Estimates from a network trained on simulations for possibly hypothetical materials

Q: What does ML-r2SCAN give for Ce2WGa (Fm-3m)?
A: The estimated band gap is 0.00 eV.